| crystal | space group | case | theory | E_vac − E_VBM [eV] |
|---|---|---|---|---|
| (10-1)-oriented triclinic MnV5P6O24 surface | P1, triclinic | from the bulk band edges | ML-HSE06 | 6.32 |